Estimates, from a fitted model

For each compound: ML-estimated atomic volume Ω [Å³]; ML-estimated characteristic Debye temperature [K]; ML-estimated bulk modulus B [GPa]; ML-estimated melting point [K]; ML-estimated energy of formation [eV/atom]
YNbB2 (R-3m) = 13.88 550 161 2276 -0.66
Cs0.2Ag0.8CO2 = 13.67 240 36.0 776 -1.08
Cs9Nb6InBr28 = 33.9 130 13.6 918 -1.56
Na1.7Cs0.3B29 = 8.27 1100 163 2107 -0.13
ZrS0.36Se1.64 = 24.6 230 36.9 1555 -1.56
Ga6Ge3N2 (R3m) = 17.13 320 81 803 -0.14
CuYP2H2CS7 (P21/c) = 19.38 260 29.2 861 -0.61
Na2ZnSe2O6 = 13.77 340 44.5 875 -1.49
Na3EuPS5 = 22.8 260 32.8 1135 -1.39
K3PbPHClO5 = 17.48 240 29.0 971 -2.02
NaSr2MgF7 = 13.53 410 68 1332 -3.91
CuGeBr8O4Cl6 = 27.4 140 10.4 345 -0.43
RbMg2Cu2Cl3O12 = 14.19 320 34.5 769 -1.00
Rb2KPO4 = 17.68 270 37.0 1239 -2.49
K3LiFe3Si3Te11 = 31.5 160 19.7 878 -0.53
SmOs4N12 = 11.78 400 173 1479 0.05
KCrAsO6 (P21) = 14.95 300 29.8 831 -1.68
NaK2GaF6 = 13.97 400 46.4 1237 -3.13
Lu4Ge3O9F6 = 12.28 390 140 1736 -3.31
CsLi6FePdCl11 = 21.6 230 22.9 670 -1.76
LaCdAs (P-62m) = 25.7 250 65 1627 -0.99
LaCN2I = 20.0 240 48.9 1304 -1.13
Ba3P2(SeO4)4 = 15.55 290 43.2 1151 -2.15
Ge6Mg5MnNd (P6/mmm) = 19.55 330 69 1214 -0.37